A fitted model's guesses (not simulated directly)

W(110) coating on Li2SiO3(100) by ML-r2SCAN+rVV10 with HSE06 band edges → n-type barrier height 2.63 eV
Ta(110) coating on BaF2(111) by ML-r2SCAN+rVV10 with HSE06 band edges → n-type barrier height 2.36 eV
TiN(001) on HfO2(110) (polar orthorhombic hafnia structure) by ML-r2SCAN+rVV10 with HSE06 band edges → n-type barrier height 2.04 eV
Sb(0001) coating on YAlO3(100) by ML-r2SCAN+rVV10 with HSE06 band edges → n-type barrier height 3.80 eV
Ir(111) coating on BaWO4(001) by ML-r2SCAN+rVV10 with HSE06 band edges → n-type barrier height 2.54 eV
Pt3Sn(111) coating on SnO(001) by ML-r2SCAN+rVV10 with HSE06 band edges → n-type barrier height -0.18 eV
Cd(0001) coating on LaGaO3(120) by ML-r2SCAN+rVV10 with HSE06 band edges → n-type barrier height 2.04 eV
La(111) coating on MgGa2O4(001) by ML-r2SCAN+rVV10 with HSE06 band edges → n-type barrier height 0.49 eV
Pd(001) coating on V2O5(001) by ML-r2SCAN+rVV10 with HSE06 band edges → n-type barrier height 0.54 eV
Mg(0001) coating on Sc2O3(110) by ML-r2SCAN+rVV10 with HSE06 band edges → n-type barrier height 1.36 eV
Ru(0001) coating on LiGaO2(100) by ML-r2SCAN+rVV10 with HSE06 band edges → n-type barrier height 1.82 eV
TiAl(101) coating on La2SiO5(100) by ML-r2SCAN+rVV10 with HSE06 band edges → n-type barrier height 1.84 eV
Ta(110) coating on LiTaO3(10−10) by ML-r2SCAN+rVV10 with HSE06 band edges → n-type barrier height 0.84 eV
Ag(111) coating on BaF2(110) by ML-r2SCAN+rVV10 with HSE06 band edges → n-type barrier height 4.21 eV
Ni(001) coating on ZrO2-terminated BaZrO3(001) by ML-r2SCAN+rVV10 with HSE06 band edges → n-type barrier height 1.73 eV
Zn(0001) coating on MgO(110) by ML-r2SCAN+rVV10 with HSE06 band edges → n-type barrier height 2.81 eV